Predictions of a model fitted to DFT for possibly hypothetical materials.

ML-r²SCAN gives SrZn2Al5 intermetallic (#71) a shear modulus of 41.5 GPa. ML-r2SCAN+U gives magnesium vanadium oxide (Mg2V2O7) (#12) a shear modulus of 45.5 GPa.